Estimates, from a fitted model

For each compound: ML-estimated highest phonon frequency ω_max [cm⁻¹]; ML-estimated thermal conductivity λ [W/m·K]; ML-estimated volume per atom [Å³]
Co<sub>6</sub>Si<sub>6</sub>Ni<sub>3</sub>Bi<sub>4</sub>O<sub>30</sub>: 980, 2.28, 11.48
N<sub>4</sub>S<sub>10</sub>Zn: 1100, 2.69, 22.6
Eu<sub>2</sub>Sn<sub>0.92</sub>Ge<sub>0.08</sub>N<sub>3</sub>: 590, 5.0, 15.48
Hg<sub>0.4</sub>Zn<sub>0.6</sub>Te (space group F-43m, cubic): 190, 1.21, 30.0
Fe<sub>2</sub>O: 490, 10.8, 11.04
KAuGe2 (space group P4/mmm): 290, 1.71, 26.9
La<sub>2</sub>NiMnS<sub>6</sub>: 360, 1.24, 20.1
La<sub>2</sub>SbO: 330, 7.4, 26.3
CaS(GeO<sub>3</sub>)<sub>2</sub>: 990, 2.60, 13.75
Sn<sub>0.054</sub>Si<sub>0.946</sub>: 520, 32.9, 20.8
La<sub>5</sub>C<sub>1.94</sub>N<sub>0.06</sub>Br<sub>9</sub>: 520, 0.99, 29.9
Dy<sub>3</sub>H<sub>6</sub>N<sub>5</sub>: 3200, 4.93, 10.20
K<sub>2</sub>Zn<sub>0.92</sub>Mn<sub>0.08</sub>S<sub>2</sub>O<sub>8</sub>: 1200, 1.46, 14.79
AlGeTe: 400, 10.4, 27.3
LaYLuVO<sub>7</sub>: 860, 1.84, 13.88
Y<sub>0.98</sub>Bi<sub>0.02</sub>O<sub>1.4</sub>H<sub>0.2</sub>: 1000, 3.00, 13.62
TbH<sub>2</sub>BrO<sub>2</sub>: 2300, 1.59, 13.02
Li<sub>0.95</sub>K<sub>0.05</sub>FeP<sub>2</sub>O<sub>7</sub>: 1200, 4.02, 11.75
ZnMgS<sub>2</sub>: 360, 6.8, 21.1
Te<sub>3</sub>H<sub>2</sub>O: 1600, 1.40, 20.2
TlAs: 180, 3.90, 28.5
CsNaO<sub>4</sub>W: 930, 1.19, 19.33
Cs<sub>2</sub>NbF<sub>7</sub>: 660, 0.91, 19.39
Na<sub>3</sub>BiO<sub>3</sub>: 570, 1.79, 15.90